ScPd<sub>2</sub>Ga (space group No. 194), (10-10) facet
functional: an ML model of the study of adsorption in HSE06+D4 (starting from r²SCAN's structures)
S adsorption energy (HSE06+D4): -2.52 eV

Sc<sub>11</sub>Ga<sub>4</sub>Al<sub>9</sub> (space group No. 65)
functional: ML-r²SCAN
plasma energy ħω_p: 2.50 eV

BaMn<sub>2</sub>AsN (space group No. 63)
functional: ML-r²SCAN
elastic shear modulus: 45.1 GPa

SrCaB<sub>2</sub>O<sub>5</sub> (space group No. 5)
functional: ML-r²SCANh
high-frequency relative permittivity: 2.75

La<sub>2</sub>Ru<sub>3</sub>Os (space group No. 166)
functional: ML-r²SCAN
ΔH<sub>f</sub>: -0.12 eV per atom

monolayer antimonene on Ag(110)
functional: ML-r²SCAN+rVV10 with HSE06 band edges
remark: this method failed a lab check
n-SBH: 0.60 eV

Li<sub>4</sub>NbCr<sub>2</sub>Rh<sub>4</sub>O<sub>16</sub> (space group No. 129)
functional: ML-HSE06
estimated band gap: 0.00 eV

Y<sub>2</sub>MgRh<sub>5</sub>B<sub>2</sub> (space group No. 127)
functional: ML-r²SCAN
plasma energy ħω_p: 3.44 eV

single-layer PbI<sub>2</sub> in contact with In(101)
functional: ML-r²SCAN+rVV10 with HSE06 band edges
remark: this method failed a lab check
n-SBH: -0.26 eV

single-layer MoS<sub>2</sub> in contact with V(100)
functional: ML-r²SCAN+rVV10 with HSE06 band edges
remark: this method failed a lab check
n-SBH: 1.20 eV

CuNbO<sub>3</sub>(110) [C2/m] grown on BaZrO<sub>3</sub>(100) [Pm-3m]
functional: ML-r²SCAN+rVV10 with HSE06 band edges
valence-band edge of CuNbO<sub>3</sub> above that of BaZrO<sub>3</sub>: 1.45 eV

Sm8Te3Se3N4 (space group Cm)
functional: ML-HSE06
remark: 4f levels left out
estimated band gap: 1.66 eV